Estimated by a model fitted to DFT

bulk 2H-MoS2, Si on the Mo site beside Mg in place of one Mo atom
functional: ML-predicted HSE06
neutral complex dissociation energy: 0.92 eV

litharge-type SnO, extra, interstitial H atom paired with a Li interstitial
functional: ML-HSE06
binding energy (attraction positive) for H_i(+1) + Li_i(+1) → H_i–Li_i(+2): -0.03 eV

m-HfO2, La_Hf substitution paired with a Li_Hf substitution
functional: estimated HSE06
energy gain upon La_Hf(0) + Li_Hf(+1) → La_Hf–Li_Hf(+1): 1.32 eV

rutile SnO2, first-neighbour pair formed by the S_O substitutional defect and Si occupying one Sn site
functional: surrogate HSE06
complex binding energy, S_O(0) + Si_Sn(0) → S_O–Si_Sn(0): 0.44 eV

ZB InP, B_In-K_i pair
functional: ML-HSE06
binding energy for all-neutral constituents: 0.07 eV

zinc-blende ZnS, Cl at an interstitial site immediately neighbouring an interstitial C atom
functional: estimated HSE06
fixed-charge binding energy for C_i(+1) + Cl_i(+1) → C_i–Cl_i(+2): 0.84 eV

corundum (Al2O3), N on the O sublattice as a nearest neighbour of the Nb-on-Al substitution
functional: surrogate HSE06
complex binding energy with E_F at mid-gap: 1.81 eV

monoclinic ZrO2 in P21/c, single F atom replacing O and Zr at an interstitial site on neighbouring sites
functional: ML-estimated HSE06
binding energy with the Fermi level at the host's own trapped hole's level: -0.68 eV